These calculated values have been blurred a little, so none is exact

Calculations on the N_O defect in o-hafnium(IV) oxide (space group Pca2₁, No. 29) with approximate DFT-HSE06 yield a transition level above valence band (+1/0) of 2.1 eV.
With approximate DFT-HSE06, we obtain for a Niᵢ-N_Si pair in diamond cubic elemental silicon (space group Fd3̄m, No. 227) (remark: the host may rearrange around N_Si–Ni_i(0)) a transition level above valence band (+1/0) of 0.47 eV.
Calculations on a Hᵢ-Va_La pair in hexagonal lanthanum sesquioxide with approximate DFT-HSE06 (remark: the host may rearrange around v_La–H_i(0)) yield a transition level below conduction band (0/-2) of 3.79 eV.
With approximate DFT-HSE06, we obtain for interstitial boron diffusion in diamond-cubic carbon (space group Fd3̄m, No. 227) (-1 charge state, unpaired electrons: 2) a migration barrier (in all three dimensions) of 4.48 eV.
Calculations on a Hᵢ-N_Se pair in cubic zinc monoselenide with approximate DFT-HSE06 yield a binding energy (positive if they attract) (between neutral defects) of 4.26 eV.
With approximate DFT-HSE06, we obtain for a Va_N-P_N pair in hexagonal gallium mononitride a transition level above valence band (+3/+1) of 0.28 eV.
With approximate DFT-HSE06, we obtain for a Va_Te-Cl_Te pair in cubic zinc telluride (remark: the host may rearrange around Cl_Te–v_Te(+1); v_Te can rearrange into a lower defect) a binding energy (positive if they attract) (Fermi level at mid-gap) of 0.42 eV.
Calculations on Al on Si's site next to a vacancy of C in 4H-SiC (space group P63mc) with approximate DFT-HSE06 yield a transition level above valence band (0/-1) of 2.75 eV.
With approximate DFT-HSE06, we obtain for a Zn_Ga-S_As pair in CuAu-I ordered InGaAs₂ (space group P4̄m2, No. 115) (an ordered alloy) a binding energy (positive if they attract) (between neutral defects) of 1.5 eV.
Calculations on a Sn_Ge-S_Ge pair in diamond-cubic germanium with approximate DFT-HSE06 yield a binding energy (positive if they attract) (S_Ge(+2) + Sn_Ge(0) → S_Ge–Sn_Ge(+2)) of 0.49 eV.
Calculations on a Zn_Ga-Sn_Ga pair in cubic gallium monoarsenide with approximate DFT-HSE06 yield a binding energy (positive if they attract) (between neutral defects) of 2.25 eV.
With approximate DFT-HSE06, we obtain for a Mg_B-Be_B pair in h-boron nitride (remark: Be_B–Mg_B(+2) can rearrange into a lower defect) a binding energy (positive if they attract) (Be_B(0) + Mg_B(+1) + h⁺ → Be_B–Mg_B(+2)) of 1.64 eV.
Calculations on interstitial chlorine diffusion in zinc-blende boron monoarsenide (space group F4̄3m, No. 216) (+1 charge state) with approximate DFT-HSE06 yield a migration barrier (in all three dimensions) of 1.54 eV.
Calculations on a S_O-Mg_Zn pair in B4 zinc monoxide with approximate DFT-HSE06 (remark: the host may rearrange around S_O(+2)) yield a binding energy (positive if they attract) (Fermi level at the valence band's top) of -0.32 eV.
Calculations on a Si_Zr-Cl_O pair in monoclinic zirconium(IV) oxide with approximate DFT-HSE06 yield a binding energy (positive if they attract) (between neutral defects) of 1.64 eV.
With approximate DFT-HSE06, we obtain for a Hf_Si-Al_Si pair in beta-trisilicon tetranitride (remark: some electrons of Al_Si–Hf_Si(-2) may be the host's own) a transition level below conduction band (-1/-2) of 0.54 eV.
With approximate DFT-HSE06, we obtain for Hf on Ge's site next to interstitial H in α-quartz GeO2 (space group P3121) (remark: the host may rearrange around Hf_Ge–H_i(-1); the host may rearrange around H_i(-1)) a binding energy (positive if they attract) (Hf_Ge(0) + H_i(-1) → Hf_Ge–H_i(-1)) of 0.71 eV.
Calculations on a Si_Al-Cl_O pair in α-aluminum(III) oxide (space group R3̄c, No. 167) with approximate DFT-HSE06 yield a binding energy (positive if they attract) (Cl_O(+1) + Si_Al(+1) → Cl_O–Si_Al(+2)) of -0.7 eV.
With approximate DFT-HSE06, we obtain for a P_Si-As_Si pair in zinc-blende SiGe (an ordered alloy) (remark: As_Si–P_Si(+1) can rearrange into a lower defect; As_Si–P_Si can rearrange into a lower defect; P_Si(+1) can rearrange into a lower defect) a binding energy (positive if they attract) (As_Si(+1) + P_Si(+1) + e⁻ → As_Si–P_Si(+1)) of 0 eV.
Calculations on a Si_Hf-Si_Hf pair in hafnium(IV) silicate (space group I4₁/amd, No. 141) with approximate DFT-HSE06 (remark: Si_Hf–Si_Hf(+4) may not be converged; the host may rearrange around Si_Hf(+2)) yield a binding energy (positive if they attract) (Si_Hf(+2) + Si_Hf(+2) → Si_Hf–Si_Hf(+4)) of 1.54 eV.
Calculations on a Ti_Mo-F_S pair in 2H-moly disulfide (space group P6₃/mmc, No. 194) with approximate DFT-HSE06 yield a binding energy (positive if they attract) (F_S(0) + Ti_Mo(-1) → F_S–Ti_Mo(-1)) of 1.29 eV.
With approximate DFT-HSE06, we obtain for a Va_O-Ca_La pair in rhombohedral lanthanum aluminium oxide (space group R3̄c, No. 167) a transition level above valence band (+2/+1) of 0.13 eV.
With approximate DFT-HSE06, we obtain for an Al_Sn-Al_Sn pair in tetragonal rutile tin(IV) oxide a transition level above valence band (-1/-2) of 1.64 eV.
With approximate DFT-HSE06, we obtain for F migration by the interstitial mechanism in HfZrO4 (space group Pc) (ordered ferroelectric, charge -1) a migration barrier (along [0 0 1]) of 1.24 eV.